Estimated by a model fitted to DFT

We ran estimated r²SCAN+rVV10 on WSi2(101) covered by YbPd(110) and found that its work of separation (WoS) is 2.7 J m⁻².